1. Nb2Se3/GaP(100) contact: ML-r2SCAN interfacial energy γ 0.96 J m-2
2. HfRh3 on 6H-SiC(000-1): ML-r2SCAN interfacial energy γ 0.90 J m-2
3. NbCr2/β-Ga2O3(001) contact: ML-r2SCAN interfacial energy γ -0.22 J m-2
4. CoSi2/BAs(001) contact: ML-r2SCAN interfacial energy γ 1.48 J m-2
5. NbB on Ga2AsSb(110): ML-r2SCAN interfacial energy γ 1.49 J m-2
6. NbCr2/InP(110) contact: ML-r2SCAN interfacial energy γ 0.36 J m-2
7. NbN on AlGaAs2(110): ML-r2SCAN interfacial energy γ 0.52 J m-2
8. NbB/InP(100) contact: ML-r2SCAN interfacial energy γ 1.07 J m-2
9. V3Ir/SiGe(110) contact: ML-r2SCAN interfacial energy γ 0.90 J m-2
10. ScPd3/β-Ga2O3(001) contact: ML-r2SCAN interfacial energy γ -0.27 J m-2
11. VIr3/GaN(000-1) contact: ML-r2SCAN interfacial energy γ 1.96 J m-2
12. NbPt2 on Si(110), with segregated Bi: ML-r2SCAN interfacial energy γ 0.33 J m-2
13. TiSe on BeTe(001): ML-r2SCAN interfacial energy γ 0.50 J m-2
14. V3B2/In2AsP(001) contact: ML-r2SCAN interfacial energy γ 1.03 J m-2
15. Hf3Si2/Ga2AsSb(001) contact: ML-r2SCAN interfacial energy γ 0.56 J m-2
16. PdSb2 on CdZnTe2(110): ML-r2SCAN interfacial energy γ 0.78 J m-2